ML-G0W0 with spin-orbit coupling gives gold trisulfide (Fdd2, #43) a predicted band-gap energy of 1.94 eV.
ML-HSE06 hybrid DFT gives Al₂AsSe₄ (P4/nnc, #126) a predicted band-gap energy of 2.55 eV.
ML-HSE06 hybrid DFT predicts that Rb₂SnNb₄B₈O₂₄ (P1, #1) has a predicted band-gap energy of 3.87 eV.
ML-HSE06 hybrid DFT gives Ga₃₂O₄₇S (C2, #5) a predicted band-gap energy of 3.35 eV.
ML-HSE06 hybrid DFT predicts that NpIrS₄ (Cccm, #66) has a predicted band-gap energy of 1.38 eV.
ML-HSE06 hybrid DFT predicts that ordered Cd₂BiSb₂Br₀.₅Cl₀.₅ (P4bm, #100) has a predicted band-gap energy of 0.41 eV.
ML-HSE06 hybrid DFT predicts that LiTl2AsBr6 (C2/m) has a predicted band-gap energy of 3.06 eV.
ML-HSE06 hybrid DFT predicts that ordered GdTe₂Br₀.₇₅Cl₀.₂₅ (Cmcm, #63) has a predicted band-gap energy of 0.05 eV.
ML-HSE06 hybrid DFT gives Bi₇SbO₁₆ (P1̄, #2) a predicted band-gap energy of 2.64 eV.
ML-HSEsol gives Mg₆Cd₆Sn₁₂P₂₃Pd (P1, #1) a predicted band-gap energy of 0.51 eV.
ML-HSE06 hybrid DFT predicts that V₈Au₁₀O₂₁ (P312, #149) has a predicted band-gap energy of 0.31 eV.
ML-HSE06 hybrid DFT gives Ta₃O₄N (P2₁/m, #11) a predicted band-gap energy of 0.00 eV.